Approximate values: calculated results with some random noise added.

With approximate HSE, the binding energy E_b (positive = bound) for neutral pair from neutral constituents for a complex of scandium at the magnesium position and lithium at the magnesium position in magnesia is about 6.38 eV.
For Zn on Cu's site next to Zn on Cu's site in Cu2O (Pn-3m), we find the approximate HSE binding energy E_b (positive = bound) for neutral pair from neutral constituents to be 0.85 eV.
Within the approximate HSE approximation, the binding energy E_b (positive = bound) for neutral pair from neutral constituents for a complex of oxygen at the nitrogen position and magnesium at the aluminum position in aluminium nitride takes the value about 6.0 eV.
Question: For a complex of hydrogen in an interstitial position and silver at the zinc position in zinc-blende ZnS, what is the binding energy E_b (positive = bound) for neutral pair from neutral constituents in approximate HSE? Answer: 2.8 eV.
In the approximate HSE description of Al on Zr's site next to Sc on Zr's site in monoclinic ZrO2 (P21/c) (remark: the host may rearrange around Al_Zr–Sc_Zr(0)), the binding energy E_b (positive = bound) for neutral pair from neutral constituents is 0.8 eV.
Approximate HSE predicts the binding energy E_b (positive = bound) for neutral pair from neutral constituents for a complex of vanadium at the silicon position and a carbon-on-silicon antisite in 4H-carborundum (P6_3mc) to be about 0.60 eV.
For a complex of substitutional boron and substitutional arsenic in elemental silicon, we find the approximate HSE binding energy E_b (positive = bound) for neutral pair from neutral constituents to be 1.53 eV.
Applied to a complex of silicon at the germanium position and aluminum at the germanium position in alpha-quartz germanium oxide, approximate HSE gives the binding energy E_b (positive = bound) for neutral pair from neutral constituents as about 0.70 eV.
According to approximate HSE, the binding energy E_b (positive = bound) for neutral pair from neutral constituents for a complex of selenium at the arsenic position and copper at the gallium position in gallium(III) arsenide equals about 2.04 eV.
The entry for Al on Ge's site next to N on Ge's site in diamond-cubic Ge (Fd-3m) records the approximate HSE binding energy E_b (positive = bound) for neutral pair from neutral constituents as about 1.63 eV.
In approximate HSE, the binding energy E_b (positive = bound) for neutral pair from neutral constituents associated with a complex of hydrogen in an interstitial position and nitrogen at the selenium position in 2H-tungsten(IV) selenide (P6_3/mmc) is about 3.11 eV.
The table lists the approximate HSE binding energy E_b (positive = bound) for neutral pair from neutral constituents for a complex of fluorine in an interstitial position and niobium at the hafnium position in baddeleyite-type hafnium dioxide (remark: Nb_Hf–F_i can rearrange into a lower defect; the host may rearrange around F_i(0); F_i can rearrange into a lower defect) as about 3.1 eV.
Approximate HSE | Ca on Zr's site next to Ta on Zr's site in monoclinic ZrO2 (P21/c) (remark: the host may rearrange around Ca_Zr(0)) | binding energy E_b (positive = bound) for neutral pair from neutral constituents | 4.0 eV
The approximate HSE functional places the binding energy E_b (positive = bound) for neutral pair from neutral constituents for a complex of nitrogen at the carbon position and beryllium at the silicon position in 4H-carborundum at about 3.7 eV.
